Estimated by a model fitted to DFT

2H-AlN, substitutional Zr on the Al sublattice beside Si replacing a N atom by ML-predicted HSE06 -> fixed-charge binding energy for Si_N(+3) + Zr_Al(+1) → Si_N–Zr_Al(+4) -0.57 eV
SiC (space group F-43m), Fe migration by the interstitial mechanism, 3C, charge +3 by estimated r2SCAN -> kinetic barrier to long-range diffusion 3.01 eV
HfO2 (space group Pca21), Zr at a site normally held by Hf next to a single Cd atom replacing Hf by ML-estimated HSE06 (remark: shallow levels aren't counted) -> ε(+1/0) above the valence band maximum 0.53 eV
wurtzite GaN, nearest-neighbour configuration of Mo on the Ga sublattice and N at an interstitial site by ML-estimated HSE06 -> fixed-charge binding energy for Mo_Ga(+1) + N_i(+1) → Mo_Ga–N_i(+2) 0.83 eV